Values estimated by a neural network for materials that may not exist (not simulated directly):

| compound | symmetry | case | functional | ionization energy [eV] |
|---|---|---|---|---|
| orthorhombic Mg₂GaPN₄ | Pmn2₁, no. 31 | (010) surface, from the bulk band edges | ML-HSE | 4.9 |
| monoclinic LaP₃O₉ | P2₁/m, no. 11 | (100) surface, from the bulk band edges | ML-HSE | 9.2 |
| orthorhombic Ba₂MnTeSe₂ | Pnma, no. 62 | (201) surface, from the bulk band edges | ML-HSE | 4.7 |
| BaSrZrSe4 | P21/m | (10-1) surface, from the bulk band edges | ML-r2SCAN+rVV10 | 4.6 |
| Sr2HfGeN4 | R3 | (0001) surface, from the bulk band edges | ML-r²SCAN | 2.7 |
| triclinic BaV₄O₁₀·4H₂O | P1̄, no. 2 | (100) surface, from the bulk band edges | ML-r2SCAN+U | 6.0 |
| monoclinic V(AsO₄)F | C2/c, no. 15 | (110) surface, from the bulk band edges | ML-HSE | 9.6 |
| cubic KSrF₃ | Pm3̄m, no. 221 | (210) surface, from the bulk band edges | ML-HSE | 7.7 |